amorphous Sr₀.₇Ge₀.₃O₁.₃ on top of Ge was studied in ML-r²SCAN with hybrid band edges (remark: a learned potential made the glass; this method failed a lab check), where its conduction band offset (CBO, barrier for electrons) equals 2.0 eV.
amorphous Al0.5Zn0.5O1.07N0.12 on GaN was studied in ML-r²SCAN with hybrid band edges (remark: a learned potential made the glass; this method failed a lab check), where its conduction band offset (CBO, barrier for electrons) equals 0.9 eV.
Within ML-r²SCAN with hybrid band edges, amorphous Ta₀.₈Pr₀.₂O₂.₃ on top of GaN (remark: a learned potential made the glass; this method failed a lab check; 4f levels left out) is found to have a conduction band offset (CBO, barrier for electrons) of 1.5 eV.
Within ML-r²SCAN with hybrid band edges, amorphous Ta₀.₆Si₀.₄O₂.₃ on top of InAlAs₂ (remark: a learned potential made the glass; this method failed a lab check) is found to have a conduction band offset (CBO, barrier for electrons) of 1.2 eV.
Within ML-r²SCAN with hybrid band edges, amorphous P0.7Ta0.3O2.5 on monolayer WS2 (remark: a learned potential made the glass; this method failed a lab check) is found to have a conduction band offset (CBO, barrier for electrons) of 1.0 eV.
Within ML-r²SCAN with hybrid band edges, amorphous Ga₀.₅Zr₀.₅O₁.₅N₀.₁₇ on top of 4H-SiC (remark: a learned potential made the glass; this method failed a lab check) is found to have a conduction band offset (CBO, barrier for electrons) of 0.2 eV.
Within ML-r²SCAN with hybrid band edges, amorphous Al₀.₈Ta₀.₂O₁.₇ on top of InSb (remark: a learned potential made the glass; this method failed a lab check) is found to have a conduction band offset (CBO, barrier for electrons) of 3.3 eV.
amorphous Sc₀.₆Zr₀.₄O₁.₇ on top of Si₃Ge was studied in ML-r²SCAN with hybrid band edges (remark: a learned potential made the glass; this method failed a lab check), where its conduction band offset (CBO, barrier for electrons) equals 1.6 eV.
Within ML-r²SCAN with hybrid band edges, amorphous B₀.₈La₀.₂O₁.₅ on top of MoSe₂ monolayer (remark: a learned potential made the glass; this method failed a lab check) is found to have a conduction band offset (CBO, barrier for electrons) of 3.0 eV.
amorphous Ga0.6Zr0.4O1.24N0.31 on InP was studied in ML-r²SCAN with hybrid band edges, after melting in r²SCAN (remark: this method failed a lab check), where its conduction band offset (CBO, barrier for electrons) equals 1.5 eV.
amorphous GeₓHf₁₋ₓO₂ (x = 0.7) on top of InGaAs₂ was studied in ML-r²SCAN with hybrid band edges (remark: a learned potential made the glass; this method failed a lab check), where its conduction band offset (CBO, barrier for electrons) equals 2.1 eV.
Within ML-r²SCAN with hybrid band edges, amorphous Al₀.₈La₀.₂O₁.₅ on top of GaN (remark: a learned potential made the glass; this method failed a lab check) is found to have a conduction band offset (CBO, barrier for electrons) of 2.4 eV.
amorphous Dy₀.₉Si₀.₁O₁.₅₅ on top of Ge was studied in ML-r²SCAN with hybrid band edges (remark: a learned potential made the glass; this method failed a lab check; 4f levels left out), where its conduction band offset (CBO, barrier for electrons) equals 2.7 eV.
Within ML-r²SCAN with hybrid band edges, amorphous Al0.5Zr0.5O1.5N0.17 on monolayer WS2 (remark: a learned potential made the glass; this method failed a lab check) is found to have a conduction band offset (CBO, barrier for electrons) of 1.5 eV.
Within ML-r²SCAN with hybrid band edges, amorphous Y2O3 on 3C-SiC (remark: a learned potential made the glass; this method failed a lab check) is found to have a conduction band offset (CBO, barrier for electrons) of 2.6 eV.
amorphous TbTaO4 on GaN was studied in ML-r²SCAN with hybrid band edges (remark: a learned potential made the glass; this method failed a lab check; 4f levels left out), where its conduction band offset (CBO, barrier for electrons) equals 1.6 eV.
amorphous Mg₀.₈Lu₀.₂O₁.₁ on top of GaN was studied in ML-r²SCAN with hybrid band edges (remark: a learned potential made the glass; this method failed a lab check), where its conduction band offset (CBO, barrier for electrons) equals 1.0 eV.
amorphous Sm₀.₇Y₀.₃O₁.₅ on top of Si₃Ge was studied in ML-r²SCAN with hybrid band edges (remark: a learned potential made the glass; this method failed a lab check; 4f levels left out), where its conduction band offset (CBO, barrier for electrons) equals 1.8 eV.
Within ML-r²SCAN with hybrid band edges, amorphous Ho2Hf2O7 on 4H-SiC (remark: a learned potential made the glass; this method failed a lab check; 4f levels left out) is found to have a conduction band offset (CBO, barrier for electrons) of 0.4 eV.
amorphous Ti₀.₆Zn₀.₄O₁.₆ on top of Ge was studied in ML-r²SCAN with hybrid band edges (remark: a learned potential made the glass; this method failed a lab check), where its conduction band offset (CBO, barrier for electrons) equals 1.5 eV.
Within ML-r²SCAN with hybrid band edges, amorphous Hf₀.₈Ge₀.₂O₁.₇₁N₀.₁₉ on top of GaN (remark: a learned potential made the glass; this method failed a lab check) is found to have a conduction band offset (CBO, barrier for electrons) of 1.6 eV.
amorphous Ga₀.₅Zr₀.₅O₁.₅N₀.₁₇ on top of MoS₂ monolayer was studied in ML-r²SCAN with hybrid band edges (remark: a learned potential made the glass; this method failed a lab check), where its conduction band offset (CBO, barrier for electrons) equals 1.6 eV.
amorphous Ca₀.₇Si₀.₃O₀.₉₅N₀.₂₄ on top of MoTe₂ monolayer was studied in ML-r²SCAN with hybrid band edges (remark: a learned potential made the glass; this method failed a lab check), where its conduction band offset (CBO, barrier for electrons) equals 2.5 eV.
Within ML-r²SCAN with hybrid band edges, amorphous Si₂Y₂O₇ on top of WSe₂ monolayer (remark: a learned potential made the glass; this method failed a lab check) is found to have a conduction band offset (CBO, barrier for electrons) of 2.2 eV.